According to ML-HSE06 + SOC, the junction between GaAs and Al₀.₁₈₇₅Ga₀.₈₁₂₅As₀.₈₇₅P₀.₁₂₅, pseudomorphic on GaAs(001) (remark: this method failed a lab check) has a hole barrier from the first layer into the second of 0.15 eV.

According to ML-r2SCAN, the (001) facet of TiFe₆Ga (P4/mmm, tetragonal) has a surface energy of 2.10 J/m2.